Machine-learning estimates, not calculations

{"formula": "tetragonal NbPd₃(112) deposited on rhombohedral GaF₃(0001)", "xc": "surrogate r2SCAN+rVV10", "remark": "this method failed a lab check: work of separation", "work per unit area to separate the interface into two free surfaces [J m⁻²]": 1.97}
{"formula": "Pnma LaInO3(110) on R-3m Ba3As2O8(0001)", "xc": "surrogate r2SCAN+rVV10", "work per unit area to separate the interface into two free surfaces [J m⁻²]": 0.99}
{"formula": "Os(0001) bonded to BeAl₂O₄(100) (olivine type)", "xc": "surrogate r2SCAN+rVV10", "remark": "this method failed a lab check: a work of adhesion's change between two substrates", "reversible work per unit area to separate the interface into two free surfaces [J m⁻²]": 1.57}
{"formula": "Os(0001) bonded to N-terminated Ta₂N(112̄1) (ε-Fe2N type)", "xc": "surrogate r2SCAN+rVV10", "remark": "this method has passed no lab check, and failed one on pairs that react", "reversible work per unit area to separate the interface into two free surfaces [J m⁻²]": 3.6}
{"formula": "fcc Ag(111) deposited on cubic InAs(110)", "xc": "surrogate r2SCAN+rVV10", "remark": "this method failed a lab check: work of separation", "work per unit area to separate the interface into two free surfaces [J m⁻²]": 1.11}
{"formula": "Na(110) bonded to Ti₅Si₃(101̄0) (Mn5Si3 type)", "xc": "surrogate r2SCAN+rVV10", "remark": "this method has passed no lab check, and failed one on pairs that react", "reversible work per unit area to separate the interface into two free surfaces [J m⁻²]": 1.25}
{"formula": "bcc Nb(110) deposited on ε-ZnO₂H₂(001)", "xc": "surrogate r2SCAN+rVV10", "remark": "this method failed a lab check: work of separation", "work per unit area to separate the interface into two free surfaces [J m⁻²]": 2.19}
{"formula": "hexagonal Pt₂Ge(112̄1) deposited on tetragonal InGaSb₂(100) [zincblende (110)]", "xc": "surrogate r2SCAN+rVV10", "remark": "this method failed a lab check: work of separation", "work per unit area to separate the interface into two free surfaces [J m⁻²]": 1.57}
{"formula": "P63/mmc WB2(0001) on R-3m Sr3P2O8(01-15)", "xc": "surrogate r2SCAN+rVV10", "remark": "this method failed a lab check: work of separation", "work per unit area to separate the interface into two free surfaces [J m⁻²]": 1.31}
{"formula": "Pm-3m LaZn(100) on Immm Ti3B4(001)", "xc": "surrogate r2SCAN+rVV10", "work per unit area to separate the interface into two free surfaces [J m⁻²]": 2.78}
{"formula": "R-3m Bi(01-12) on P63/mcm Hf5Si3(10-10)", "xc": "surrogate r2SCAN+rVV10", "work per unit area to separate the interface into two free surfaces [J m⁻²]": 2.41}
{"formula": "cubic YbHg(110) deposited on monoclinic Ta₂Te₃(201̄)", "xc": "surrogate r2SCAN+rVV10", "work per unit area to separate the interface into two free surfaces [J m⁻²]": 1.27}